## Ba$_{2}$ZnAsN (P2$_{1}$/m, No. 11), (001) face
ML-r2SCAN+rVV10 results
surface energy: 0.59 J/m²

## Sr$_{4}$Cu$_{4}$O$_{11}$ (Amm2, No. 38)
ML-r2SCAN+U results
bulk modulus: 86 GPa